Surrogate-model predictions

crystal & symmetry & case & method & remark & result \\
\hline
wurtzite BeO & - & Fe_Be substitutional defect and Cl substituting for O side by side & surrogate HSE06 & - & binding energy associated with Cl_O(+1) + Fe_Be(-2) → Cl_O–Fe_Be(-1) 2.74 eV \\
wurtzite AlN & - & 1NN complex of one B atom in place of a host Al atom with W at a site normally held by Al & estimated HSE06 & - & neutral complex dissociation energy 0.34 eV \\
α-quartz SiO2 & P3221 & complex of substitutional As on the O site and the N_i defect at nearest-neighbour separation & ML-HSE06 & shallow levels aren't counted & ε(+4/+3) − E_V 0.01 eV \\
β-Ga2O3 & C2/m & interstitial Cu atom immediately neighbouring the K interstitial & ML-HSE06 & - & binding energy (positive if they attract) (Cu_i(+1) + K_i(+1) → Cu_i–K_i(+2)) -0.14 eV \\
bulk 2H-MoS2 & - & F on S's site next to interstitial Ni & ML-predicted HSE06 & shallow levels aren't counted & thermodynamic charge transition level (+1/0) from the valence band 0.62 eV \\
cubic BAs & - & La on the B sublattice in the first coordination shell of one P atom in place of a host As atom & ML-HSE06 & - & binding energy (positive if they attract) (between neutral defects) 0.46 eV \\
MgO & - & Ag atom at an interstitial site in charge state +2, rock-salt & ML-estimated HSE06 & - & migration energy 0.83 eV \\
4H-SiC & P63mc & V_Si vacancy beside a Re_C substitution & surrogate HSE06 & - & binding energy for Re_C(+2) + v_Si(0) → Re_C–v_Si(+2) 4.98 eV \\
diamond cubic Si & - & single Ni interstitial as a nearest neighbour of the Co interstitial & surrogate HSE06 & - & binding energy evaluated at the valence band's top 0.11 eV \\
bulk hexagonal BN & - & Se(N) diffusing via V(N) [+2] & estimated HSE06 & - & energy barrier for diffusion (excluding formation) 5.6 eV \\
wurtzite ZnO & - & complex of a single Zn atom replacing O and a single C atom replacing Zn at nearest-neighbour separation & ML-predicted HSE06 & - & neutral-state association energy 3.15 eV \\
C & Fd-3m & As_int in charge state +1, diamond-cubic & ML-predicted r2SCAN & - & long-range migration barrier 4.01 eV \\
AlAs & - & interstitial Br atom [+1], zinc-blende & estimated HSE06 & - & diffusion barrier 1.42 eV \\
monoclinic HfO2 & - & N on the O sublattice as a nearest neighbour of substitutional Na on the Hf site & ML-predicted HSE06 & - & neutral binding energy 3.97 eV \\
InGaZnO4 & P2/m & complex of antimony replacing a zinc atom and interstitial fluorine, an ordered alloy & ML-estimated HSE06 & - & complex binding energy for total charge +1 1.04 eV \\
C-type Y2O3 & - & nearest-neighbor pair of a Na atom at an interstitial site and N on the O site & ML-estimated HSE06 & - & fixed-charge binding energy for N_O(-1) + Na_i(+1) → N_O–Na_i(0) 0.54 eV \\